Properties predicted by machine learning for real and hypothetical materials.

cubic Cs₃Cd in Im3̄
functional: ML-r2SCAN
elastic stiffness C44: 1.2 GPa